{"formula": "1L WSSe (S side down) on a NbSe2 electrode", "xc": "ML-r2SCAN+rVV10", "unrelaxed W_sep [J/m2]": 0.30}